{"formula": "titanium nickel antimonide (TiNi7Sb2)", "sg": "Pmmn, #59", "xc": "ML-r2SCAN", "single-crystal elastic constant C33 [GPa]": 242}
{"formula": "Tb3Be2Ca2As4", "sg": "I-4m2", "xc": "ML-r2SCAN", "total DOS at the Fermi energy calculated with SOC [per eV per atom]": 0.406}